Predictions of a model fitted to DFT for real and hypothetical materials (not calculations).

formula  space group  case  theory  remark  result
orthorhombic Bi1 La1 O3  Pnma  -  ML-r²SCAN, quasi-harmonic to first order  -  mean linear thermal expansion coefficient at room temperature from r2SCAN 6.9 ppm/K
ZrSiS/single-layer Bi₂Se₃  -  -  ML-r²SCAN+rVV10  -  ideal work of separation (unrelaxed) 0.30 J/m2
Si₂₀.₅La₁₅.₄O₆₄.₁ glass  -  -  ML-DFT (r2SCAN)  a learned potential made the glass  ΔEf -3.30 eV atom⁻¹
Au2C2Se5  Pnma  (011) surface  ML-r²SCAN+rVV10  -  VBM depth below vacuum 5.48 eV
PtGe3O8  Immm  -  ML-DFT (r2SCAN)  -  heat of formation -1.51 eV atom⁻¹
triclinic Li4 Se4 Th1  P-1  -  ML-DFT (r2SCAN)  -  heat of formation -1.60 eV atom⁻¹
triclinic C₁₂H₉NO₃S₂  P-1  -  ML-r²SCAN+U+rVV10  -  shear modulus 5.8 GPa
rhombohedral Rh3 Se8  R-3  (02-21) facet  an ML model of the study of adsorption in HSE06 (starting from r²SCAN's structures)  -  E_ads(O) from HSE06 1.83 eV